Neural-network predictions for possibly hypothetical materials

C20H14BN (P21) / ML-r²SCAN+rVV10 / hole eff. mass 7.1 m_0
niobium zinc nitride Nb3ZnN (Cmcm) / ML-r²SCAN / incompressibility 210 GPa
a-Zn0.9Hf0.1O1.1 deposited on gallium nitride / ML-r²SCAN with hybrid band edges (remark: a learned potential made the glass; this method failed a lab check) / conduction band offset (Zn0.9Hf0.1O1.1 relative to GaN) -0.42 eV
platinum (001)–barium fluoride (110) (fluorite type) interface / ML-r²SCAN+rVV10 with HSE06 band edges / n-type barrier height 4.82 eV
ZnSe0.1875Te0.8125/GaSb on GaSb(001) / ML-HSE06 + spin-orbit coupling (remark: this method failed a lab check) / VBO (ZnSe0.1875Te0.8125 − GaSb) -0.77 eV
radium mercury fluoride RaHgF4 (Cmc21) / ML-r²SCAN / static dielectric constant 12.7
Hf2Pt2AlSb (I-42d), Sn on Sb's site, in the growth that favours it most / ML-r²SCAN with HSE06 band edges (remark: further charges may be stable) / formation energy (EF = Eg/2) -0.07 eV
titanium nitride (001)–alumina (0001) (corundum structure) interface / ML-r²SCAN+rVV10 with HSE06 band edges / n-type barrier height 3.69 eV
Ag2Fe4La4Sn16V (Fdd2) / ML-r²SCAN / ωp 1.88 eV
a-Si29.9Y5.8Al2.7O40.1N21.6 / ML-r²SCAN+rVV10 (remark: a learned potential made the glass) / tensile modulus 127 GPa
a-H-Hf-Ta-Ti (22 at.% Hf, 22 at.% Ta and 16 at.% Ti, balance H, density 1.896 g/cm³) / ML-r²SCAN (remark: a learned potential made the glass) / static dielectric constant ε0 16.1
interface of In0.3125Ga0.6875As0.1875Sb0.8125 with In0.5Al0.5As0.75P0.25, coherently strained to (001)-oriented InP / ML-HSE06 + spin-orbit coupling (remark: this method failed a lab check) / CBO (In0.5Al0.5As0.75P0.25 − In0.3125Ga0.6875As0.1875Sb0.8125) 0.05 eV
interface of AlxGa1−xSb (x = 0.8125) with InxGa1−xSb (x = 0.1875), coherently strained to (001)-oriented InAs0.9375Sb0.0625 / ML-HSE06 + spin-orbit coupling (remark: this method failed a lab check) / CBO (In0.1875Ga0.8125Sb − Al0.8125Ga0.1875Sb) -0.55 eV
a-SiO2/a-HfO2 heterostructure with a ternary oxide interlayer of 75 cation% Cs and 25 cation% Sc / ML-r²SCAN (remark: a learned potential made the glass; this method failed a lab check; the HfO2 is largely crystalline) / Vt shift -1.746 V
bismuth hafnium sulfide Bi12HfS20 (I23) / ML-r²SCAN, quasi-harmonic to first order / mean linear thermal expansion coefficient at room temperature from r2SCAN 18.6 ppm/°C
K2CuO2 (Immm), (011) surface / ML-r²SCAN / VBM depth below vacuum 1.81 eV